Surrogate-model predictions

2H-tungsten disulfide in P63/mmc, no. 194, complex formed by a substitutional carbon impurity at the tungsten site and sodium at an interstitial site
functional: estimated DFT-HSE06
remark: shallow levels aren't counted
(-/0) level relative to the valence band maximum: 0.45 eV

tetragonal germanium dioxide, complex formed by a substitutional boron impurity at the germanium site and carbon at an interstitial site
functional: ML-predicted DFT-HSE06
remark: shallow levels aren't counted
(-/0) level relative to the valence band maximum: 3.65 eV

wurtzite ZnO in P63mc, Li on Zn's site next to Sb on Zn's site
functional: estimated DFT-HSE06
remark: shallow levels aren't counted
(+/2+) level relative to the valence band maximum: 1.98 eV

bixbyite indium oxide in Ia-3, no. 206, complex formed by a substitutional fluorine impurity at the oxygen site and vanadium at an interstitial site
functional: ML-estimated DFT-HSE06
remark: shallow levels aren't counted
(3+/4+) level relative to the valence band maximum: 1.64 eV